Surrogate-model predictions

At the surrogate r2SCAN+rVV10 level, Cr(110) on BN(0001) (layered boron nitride structure) (remark: this method failed its lab check) shows a reversible work per unit area to separate the interface into two free surfaces of 1.26 J/m². At the surrogate r2SCAN+rVV10 level, ZrRu(111) grown on HfC(100) shows a work per unit area to separate the interface into two free surfaces of 3.19 J/m². According to surrogate r2SCAN+rVV10, Cu(111) grown on MoGe2(101) has a work per unit area to separate the interface into two free surfaces of 2.95 J/m². At the surrogate r2SCAN+rVV10 level, Ni2Si(101) grown on LaGa2(0001) shows a work per unit area to separate the interface into two free surfaces of 2.93 J/m².